Source of all values: a machine-learned model estimating the named method's output, not calculations or measurements. Some random noise has been added.

Estimated binding energy (positive if they attract) (between neutral defects) for In on Ga's site next to Re on Ga's site in zinc-blende GaP (F-43m) (ML-predicted HSE06): 0.38 eV.
Result for interstitial Ag next to interstitial Na in bixbyite In2O3 (Ia-3), ML-predicted HSE06 level, pair binding energy (energy released on pairing) for neutral defects: about 0.3 eV.
Density functional theory with ML-predicted HSE06 puts the binding energy (positive if they attract) (between neutral defects) for manganese replacing tungsten next to zirconium replacing tungsten in 2H-tungsten diselenide (P6$_{3}$/mmc, no. 194) at 0.9 eV.
With exchange and correlation described by ML-predicted HSE06, the E_bind for neutral defects (positive if bound) for the Zr-Ti pair (Zr_Al–Ti_i) in B3 aluminium arsenide is 0.99 eV.
Property: binding energy (neutral pair from neutral constituents, positive = bound); system: Pd on Cd's site next to interstitial Ni in zinc-blende CdTe (F-43m); ML-predicted HSE06 value: 0.8 eV.
We report the ML-predicted HSE06 binding energy (energy released when two neutral defects form a neutral pair) for 1L MoS₂ containing the Si-on-Mo substitution and a single Hf adatom as nearest neighbours as 3.1 eV.
In the case of the Ni_In–V_P complex in ZB InP, the complex binding energy (neutral defects, energy released on pairing) from ML-predicted HSE06 is about 0.3 eV.
In the case of a pair made of a Br substitutional on C and a Fe substitutional on Si in 3C-silicon carbide (F-43m, no. 216), the association energy (neutral defects, positive if bound) from ML-predicted HSE06 is 3.4 eV.
The binding energy (positive if they attract) (between neutral defects) that ML-predicted HSE06 assigns to a nitrogen monovacancy neighboring bismuth at the nitrogen position in h-BN (P6_3/mmc, #194) is 2.8 eV.
For Pd on In's site next to interstitial Au in CuAu-I ordered InGaAs2 (P-4m2, an ordered alloy), the ML-predicted HSE06 pair binding energy (neutral defects, positive if bound) is 0.85 eV.
Applied to a vacancy of La next to interstitial B in hexagonal La2O3 (P-3m1), ML-predicted HSE06 gives the binding energy (positive if they attract) (between neutral defects) as about 7.3 eV.
The ML-predicted HSE06 functional places the association energy for neutral defects (energy released on pairing) for Co on Ga's site next to Fe on Zn's site in InGaZnO4 (P2/m, an ordered alloy) at 1.1 eV.
If you need the binding energy (positive if they attract) (between neutral defects) for the N–Nb complex ($\mathrm{N_{i}}$–$\mathrm{Nb_{i}}$) in cubic diamond (carbon), ML-predicted HSE06 gives about 6.4 eV.
